Crystal	Theory	Remark	Result
Pnma BaCeO₃(010) on I4₁/a ZrGeO₄(001)	ML-r2SCAN+rVV10 with HSE06 band edges	-	Ev(BaCeO₃) - Ev(ZrGeO₄) 1.45 eV
P-4m2 AlInAs2(001) [zincblende (100)] on Pnma Sb2Se3(100)	ML-r2SCAN+rVV10 with HSE06 band edges	-	Ev(AlInAs₂) - Ev(Sb₂Se₃) 0.83 eV
P2₁ HfZrO₄(001) [ferroelectric hafnia (100)] on Cc Cu₂GeSe₃(010)	ML-r2SCAN+rVV10 with HSE06 band edges	-	Ev(HfZrO₄) - Ev(Cu₂GeSe₃) -3.62 eV
P6₃/mmc BN(0001) on C2/m AlNbO₄(001)	ML-r2SCAN+rVV10 with HSE06 band edges	-	Ev(BN) - Ev(AlNbO₄) 1.82 eV
I4/mmm Ba₂PbO₄(001) on C2/m As₂Te₃(201)	ML-r2SCAN+rVV10 with HSE06 band edges	-	Ev(Ba₂PbO₄) - Ev(As₂Te₃) -1.60 eV
P4̄m2 InGaP₂(112) [zincblende (110)] on R3m Sb₂TeSe₂(0001)	ML-r2SCAN+rVV10 with HSE06 band edges	-	Ev(InGaP₂) - Ev(Sb₂TeSe₂) -0.10 eV
I4/mmm Na₃PaF₈(110) on Pnma GeSe(001)	ML-r2SCAN+rVV10 with HSE06 band edges	-	Ev(Na₃PaF₈) - Ev(GeSe) -4.68 eV
Pnma MoO₃(100) on Fm3̄m GeTe(110)	ML-r2SCAN+rVV10 with HSE06 band edges	-	Ev(MoO₃) - Ev(GeTe) -3.13 eV
Pnma GeS(100) on C2/m BiSe₂(101̄), fit 2	ML-r2SCAN+rVV10 with HSE06 band edges	-	Ev(GeS) - Ev(BiSe₂) 0.32 eV
Fm3̄m PbSe(100) on R3̄c Ga₂O₃(101̄1), fit 2	ML-r2SCAN+rVV10 with HSE06 band edges	-	Ev(PbSe) - Ev(Ga₂O₃) 3.74 eV
Pnma GdGaO₃(001) on P2₁/c Pb₂O₃(100)	ML-r2SCAN+rVV10 with HSE06 band edges	4f levels left out	Ev(GdGaO₃) - Ev(Pb₂O₃) -1.11 eV
Fm-3m CdO(100) on Pn-3m SiC2N4(100)	ML-r2SCAN+rVV10 with HSE06 band edges	-	Ev(CdO) - Ev(SiC₂N₄) 0.13 eV